| Crystal | Theory | Remark | Electron injection barrier [eV] |
|---|---|---|---|
| Au5Sn contact to c-BN(110) | ML-r2SCAN with HSE06 band edges | this method failed a lab check | 2.29 |
| Mg2La contact to Si(110) | ML-r2SCAN with HSE06 band edges | this method failed a lab check | 0.42 |
| PtSi contact to H-terminated diamond(001) | ML-r2SCAN with HSE06 band edges | this method failed a lab check | 4.90 |
| TiRh3 on InGaP2(001) | ML-r2SCAN with HSE06 band edges | this method failed a lab check | 0.80 |